Learned estimates of DFT results

## monoclinic lithium strontium lanthanum arsenide LiSrLaAs2 (P2/c)
ML-DFT-HSE06 results
estimated band gap: 0.99 eV